Machine-learning estimates, not calculations

compound & functional & remark & interface separation energy [J m⁻²] \\
\hline
Nb$_{3}$Au(110) [Pm-3n] grown on ScPO$_{4}$(100) [I4$_{1}$/amd] & ML-r²SCAN+rVV10 & this method failed a lab check: work of separation & 1.42 \\